Estimated by a model fitted to DFT

With ML-predicted HSE06, we obtain for a nearest-neighbor pair of interstitial N and N replacing an O atom in monoclinic HfO2 a binding energy (positive if they attract) (N_O(-1) + N_i(-1) → N_O–N_i(-2)) of -0.09 eV. Calculations on B on interstitial sites carrying total charge +1 in Y2O3 [Ia-3] (bixbyite) with estimated HSE06 yield a migration energy of 1.63 eV. With estimated r2SCAN, we obtain for Nb(Si) diffusing via V(Si) in charge state +1 in 4H-SiC a migration enthalpy of 5.68 eV. Calculations on a nearest-neighbor pair of a S_Si substitution and a silver atom occupying a silicon site in diamond cubic Si [Fd-3m] with estimated HSE06 (remark: shallow levels aren't counted) yield a CBM-referenced depth of ε(+1/0) of 0.73 eV. Calculations on Si occupying one C site next to an interstitial Co atom in diamond (C) with ML-predicted HSE06 yield a binding energy (positive if they attract) (between neutral defects) of 0.13 eV. With estimated HSE06, we obtain for a nitrogen atom occupying a sulfur site next to a vacant sulfur site in bulk 2H-MoS2 (remark: shallow levels aren't counted) a (0/-1) level measured from the valence band maximum of 0.62 eV. With ML-predicted HSE06, we obtain for Be on Ca's site next to interstitial Li in fluorite CaF2 a binding energy of the neutral pair of 1.82 eV. With ML-predicted r2SCAN, we obtain for Cd_Al–V_Al pair carrying total charge -4 in Al2O3 (θ-phase) a hopping barrier for long-range diffusion of 2.51 eV. Calculations on an interstitial Fe atom next to the Hf_Si substitutional defect in low quartz (SiO2) with ML-HSE06 (remark: shallow levels aren't counted) yield a (+1/0) level measured from the valence band maximum of 4.14 eV. With ML-estimated r2SCAN, we obtain for Ti_i carrying total charge +1 in GaN (wurtzite) a kinetic barrier to long-range diffusion of 1.84 eV. Calculations on a complex of C in place of one B atom and interstitial Na in bulk hexagonal BN with surrogate HSE06 yield a binding energy of the +1 complex of 0.27 eV. With ML-estimated HSE06, we obtain for the nearest-neighbour configuration of C at an interstitial site and B on the Zr sublattice in monoclinic ZrO2 a binding energy (positive if they attract) (B_Zr(-1) + C_i(-2) → B_Zr–C_i(-3)) of 1.29 eV. Calculations on a single Ge atom replacing Ga directly beside F at an interstitial site in zinc-blende GaAs with surrogate HSE06 yield a Fermi-level-dependent binding energy at the valence band's top of -0.05 eV. With ML-HSE06, we obtain for niobium substituting for zinc paired with a nitrogen atom at an interstitial site in zinc-blende ZnSe (remark: shallow levels aren't counted) a thermodynamic charge transition level (+1/0) from the valence band of 0.46 eV. With ML-HSE06, we obtain for Hf on Al's site next to Sb on La's site in rhombohedral LaAlO3 [R-3c] (remark: shallow levels aren't counted) a location of ε(+1/-1) above the valence band edge of 4.44 eV. With estimated HSE06, we obtain for the S_O-Sn_Mg pair in rock-salt MgO a pair binding energy (S_O(0) + Sn_Mg(-1) + e⁻ → S_O–Sn_Mg(-2)) of 0.59 eV. With ML-estimated HSE06, we obtain for a complex of a Fe-for-Be substitution and a vanadium interstitial in wurtzite BeO a binding energy (positive if they attract) (between neutral defects) of 2.02 eV. With ML-predicted HSE06, we obtain for La on the Ge sublattice adjacent to the N_O substitutional defect in rutile GeO2 [P42/mnm] (remark: shallow levels aren't counted) a E(0/-1) − E_VBM of 1.37 eV. Calculations on nitrogen substituting for germanium paired with a zinc atom occupying a germanium site in germanium with ML-estimated HSE06 yield a binding energy with the Fermi level at the valence band's top of 1.41 eV. Calculations on the C_In-F_i pair in c-In2O3 with surrogate HSE06 (remark: shallow levels aren't counted) yield an energy of the +1/0 transition above the valence band top of 1.14 eV. Calculations on substitutional N on the Se site adjacent to Hf substituting for W in bulk 2H-WSe2 with surrogate HSE06 yield a binding energy (positive if they attract) (Hf_W(0) + N_Se(0) → Hf_W–N_Se(0)) of 0.47 eV. With ML-r2SCAN, we obtain for As migration by the vacancy mechanism in ZnS [F-43m] (zinc-blende, on S's site, paired with a vacancy of S, charge +1) a migration barrier of 1.95 eV. With ML-HSE06, we obtain for a complex of niobium on the titanium site and a Si_Ti substitution in rutile TiO2 [P42/mnm] a binding energy associated with Nb_Ti(+1) + Si_Ti(+1) → Nb_Ti–Si_Ti(+2) of 0.01 eV.